crystal & space group & case & theory & remark & result \\
\hline
cubic C(100) on top of InP(110) & - & - & ML-r2SCAN+rVV10 with HSE06 band edges & - & valence offset (film less substrate) 0.09 eV \\
Na5Ho4Hf4O16F & I-4 & - & ML-r2SCAN & - & mean electron mass 0.62 electron masses \\
a-Hf$_{0.7}$Nb$_{0.3}$O$_{1.56}$N$_{0.39}$/GaN insulator-semiconductor interface & - & - & ML-r2SCAN with hybrid band edges & a learned potential made the glass; this method failed a lab check & electron barrier 0.69 eV \\
triclinic Pt$_{9}$Cd$_{2}$Sr$_{6}$Ba$_{2}$O$_{4}$ & P-1, No. 2 & - & ML-HSE06 with spin-orbit coupling where it matters, over all directions & - & mean electron mass 0.53 electron masses \\
monoclinic C$_{11}$H$_{13}$FO$_{4}$ & C2, No. 5 & - & ML-r2SCAN & without LO-TO splitting & top optical phonon 3254 cm⁻¹ \\
hexagonal SiC & P6$_{3}$mc, No. 186 & Fe$_\text{Si}$ defect & an ML model of the study of a defect (r2SCAN, against HSE06's band edges) & further charges may be stable & defect's formation energy in mid-gap, under the growth that favours it 3.31 eV \\
orthorhombic CsAs$_{2}$S$_{5}$ & Pmmn, No. 59 & (101)-oriented surface, from the bulk band edges & ML-HSE06 & - & ionization potential 5.52 eV \\
Bi4B6O15 & C2/c & - & ML-r2SCAN & - & mean electron mass 1.52 electron masses \\
rhombohedral Ru$_{6}$Ga$_{2}$Ta$_{7}$Er$_{3}$ & R3m, No. 160 & - & ML-r2SCAN & - & energy of formation -0.44 eV per atom \\
orthorhombic Y$_{2}$O$_{2}$SiN$_{2}$ & Immm, No. 71 & (011)-oriented surface & ML-r2SCAN & - & ionization potential 4.69 eV \\
tetragonal Bi$_{2}$O$_{6}$C$_{2}$ & I-42m, No. 121 & (100)-oriented surface & ML-r2SCAN & - & surface energy 0.29 J/m² \\
tetragonal InIr$_{2}$Nb$_{2}$ & P4/mbm, No. 127 & (201)-oriented surface & ML-r2SCAN & - & adsorption energy of CH3 by r2SCAN 0.03 eV \\
monoclinic Pt$_{2}$IrFe$_{3}$Sc$_{6}$ & C2/m, No. 12 & - & ML-r2SCAN & - & bulk modulus 115 GPa \\
crystalline RhNbC2 on amorphous HfO2 & - & - & ML-r2SCAN & a learned potential made the glass & unrelaxed work of separation 1.50 J/m² \\
triclinic NbNiO$_{5}$ & P-1, No. 2 & - & ML-r2SCAN+U+rVV10 & - & energy of formation -1.68 eV per atom \\
Ca2(Se2O5)(SeO3) & P-1 & Cl on O's site & ML-r2SCAN with HSE06 band edges & further charges may be stable & transition level above valence band (0/-1) 2.91 eV \\
tetragonal Bi$_{2}$MnS$_{4}$ & I-4, No. 82 & - & ML-r2SCAN and HSE06 & - & static permittivity 31.0 \\
Na/6H-SiC(0001) contact & - & - & ML-r2SCAN with HSE06 band edges & this method failed a lab check & electron barrier 0.97 eV \\
non-crystalline 88.7Bi$_{2}$O$_{3}$–11.3BaO (mol%) & - & - & ML-r2SCAN with HSE06's shift & a learned potential made the glass; this method failed a lab check & estimated Tauc gap 2.92 eV \\
orthorhombic GaIn$_{3}$H$_{6}$O$_{10}$ & Pnma, No. 62 & V$_\text{O}$ defect & ML-HSE06 & further charges may be stable & transition level above valence band (+1/0) 2.99 eV \\
orthorhombic Pd$_{3}$Ag$_{9}$Zn$_{4}$Sr$_{16}$ & Pmm2, No. 25 & - & ML-r2SCAN & - & plasma frequency 2.77 eV \\
SbOF3 & P1 & - & ML-HSE06 & - & electronic permittivity 2.44 \\
hexagonal Sn$_{2}$Ra$_{4}$Ba$_{2}$Ge & P-62m, No. 189 & absolute temperature 300 K & ML-r2SCAN & - & isotopically pure lattice thermal conductivity 0.62 W/(m K) \\
Fd-3m ZrW2(110) on Fm-3m CeO2(110) & - & - & ML-r2SCAN+rVV10 & this method failed a lab check & work of separation 3.32 J/m² \\